Machine-learning estimates for materials that may not exist (not calculations):

Within ML-r2SCAN+rVV10, amorphous Al58B29Si13 oxide (remark: a learned potential made the glass) is found to have a formation energy of -2.96 eV/atom.
The (100) surface of C<sub>10</sub>H<sub>6</sub>ClNO (#14) was studied in ML-r2SCAN, where its ionization potential equals 5.39 eV.
Within ML-r2SCAN, the (103) surface of Ir5Mg3 (P4/mmm) is found to have a surface energy of 1.84 J/m2.
The (10-11) surface of Fe<sub>4</sub>Co<sub>3</sub> (#166) was studied in ML-r2SCAN, where its work function equals 4.19 eV.
Eu<sub>2</sub>Y<sub>4</sub>Co<sub>3</sub>Sb<sub>6</sub>Te<sub>23</sub> (#15) was studied in ML-r2SCAN+rVV10, where its plasma frequency equals 0.80 eV.
Within ML-r2SCAN, DyLuAl2Au2 (P3m1) is found to have a resistivity at 300 K of 24.7 μΩ cm.
Cd24Zn7CrO32 (Cm) was studied in ML-r2SCAN, where its shear modulus equals 19.4 GPa.
Within ML-r2SCAN, a-(SiO<sub>2</sub>)<sub>0.534</sub>(SrO)<sub>0.419</sub>(Al<sub>2</sub>O<sub>3</sub>)<sub>0.047</sub> (remark: a learned potential made the glass) is found to have a static dielectric constant of 8.4.